{"compound": "CrIr2Cu", "space_group": "P4/mmm", "system": "(001) surface", "method": "ML-r2SCAN", "adsorption energy of OH by r2SCAN [eV]": -0.47}
{"compound": "ZrTi2Co9", "space_group": "R-3m", "system": "(0001) surface", "method": "ML-RPBE", "adsorption energy of H by RPBE [eV]": -0.63}